Estimates from a network trained on simulations for possibly hypothetical materials:

ML-r²SCAN+rVV10 with HSE06 band edges predicts that Im-3m Ta(110) on Fm-3m NaCl(100) (remark: this method failed a lab check) has a ΦBp of 5.03 eV. ML-r2SCAN predicts that NaYTlBiSe4 [Pna21] has a sub-bandgap reflectance of 0.250. ML-r2SCAN gives YZr2Pt2 [I4/mmm] an interband contribution to ε2 at 0.5 eV of 41.3. ML-r2SCAN predicts that Li2NiO2 [Cm] has a ratio of bulk modulus to shear modulus of 1.94. ML-r²SCAN+SOC gives C7H5KOIr [P-1] a coefficient α of the linear-in-k spin splitting in the conduction band of 0.0000 eV Å. ML-r2SCAN predicts that PdB [I41md] has an intensity reflection coefficient at 450 nm of 46.3 %. ML-r2SCAN predicts that Be3CoSe4 [P-43m] has a speed of sound (transverse waves) of 3.14 km s⁻¹. ML-r2SCAN predicts that Ca6La4Ni10Bi7Pd2 [I-43m] has an intensity reflection coefficient at 633 nm of 49.0 %.